A fitted model's guesses

| crystal | space group | case | theory | remark | result |
|---|---|---|---|---|---|
| amorphous cobalt-antimony-selenium (63 at.% Co, 25 at.% Sb and 12 at.% Se) | - | - | an ML model of a learned potential | - | density 4.76 g/cm³ |
| Ca(111) on TaN-ended TaN(0001) (ε-TaN structure) | - | - | ML-r2SCAN+rVV10 | this method failed a lab check | work of separation 3.02 J/m² |
| a-Zr-Ta-Pb-Ti-O (cation ratio Zr:Ta:Pb:Ti = 45:30:13:12) | - | - | ML-r2SCAN+rVV10 | a learned potential made the glass | formation energy -3.21 eV/atom |
| HfCrMn | Pm | - | ML-r2SCAN | - | plasma frequency 2.07 eV |
| YRh deposited on amorphous Al$_2$O$_3$ | - | - | ML-r2SCAN | a learned potential made the glass | unrelaxed work of separation 2.75 J/m² |
| Mn$_5$As$_4$S | Immm, #71 | (010) slab | ML-r2SCAN | - | work function 4.52 eV |
| amorphous Ti42Te30Se28 | - | - | ML-r2SCAN+rVV10 | a learned potential made the glass | density 5.00 g/cm³ |
| TiVSn$_4$ | I4/mcm, #140 | - | ML-r2SCAN | - | plasma frequency 2.74 eV |
| crystalline TaTi deposited on amorphous HfO$_2$, with 2 interfacial O atoms per nm² | - | - | ML-r2SCAN | a learned potential made the glass; this method failed a lab check | effective work function 3.71 eV |
| La2Nb2O7Br2 | P42/m | - | ML-r2SCAN, with HSE06's ε∞ | - | static permittivity 25.9 |
| Zn$_3$In$_2$Se$_6$ | R3, #146 | phosphorus-for-selenium substitution ($\mathrm{P_{Se}}$) | ML-r2SCAN+rVV10 with HSE06 band edges | further charges may be stable | transition level above valence band (0/-1) 0.57 eV |
| CaTaNiP2 | I-4m2 | - | ML-r2SCAN | - | shear modulus 36.9 GPa |
| Mg$_4$BeTe$_5$ | R3m, #160 | - | ML-r2SCAN | - | static permittivity 7.7 |
| amorphous W46Y18Al17Ta19 | - | - | ML-r2SCAN | a learned potential made the glass | density 12.10 g/cm³ |
| La$_{31}$Sb | Pm$\bar{3}$m, #221 | - | ML-r2SCAN | - | predicted band gap 0.00 eV |
| CuGaHfSe$_3$ | Cmcm, #63 | neutral selenium-site vacancy ($\mathrm{V_{Se}}$), Se-rich | ML-r2SCAN+rVV10 | - | defect formation energy 2.90 eV |